Machine-learning estimates, not calculations

## ZnTe (110) (F-43m)/ZrCoBi (110) (F-43m) junction
estimated r²SCAN+rVV10 results
work of separation: 1.73 J/m²

## Au (100) (Fm-3m)/Zr (0001) (P6₃/mmc) junction
estimated r²SCAN+rVV10 results
work of separation: 4.13 J/m²